A fitted model's guesses for real and hypothetical materials:

When Dy2FeNi3Sb4 (P-4m2) is calculated with ML-r²SCAN (remark: 4f moments left out), the maximum integrated spin magnetization within an atomic sphere is 2.57 μB.
We ran ML-r²SCAN on Zr3Pd2Ga (P4/mmm) and found that its reflectance at 450 nm is 43.6 %.